Predictions of a model fitted to DFT for known or invented materials (not first-principles results)

## trigonal selenium(10$\bar{1}$0)/titanium disilicide (010) (Fddd), fit 2
ML-r2SCAN+rVV10 results
remark: this method failed a lab check
work of separation (WoS): 2.08 J m-2

## antifluorite dirhodium phosphide (111)/nickel digermanide (111) (Fm$\bar{3}$m)
ML-r2SCAN+rVV10 results
remark: this method failed a lab check
work of separation (WoS): 2.40 J m-2